# Estimates from a network trained on simulations for possibly hypothetical materials

Task: estimate the ML-r²SCAN result for orthorhombic Cr4B2Rh3Se6 [Fdd2, orthorhombic].
Answer: bulk modulus 88 GPa

Q: What does ML-r²SCAN give for K2Cr2P2Se2S7 [P-1]?
A: The bulk modulus is 19.6 GPa.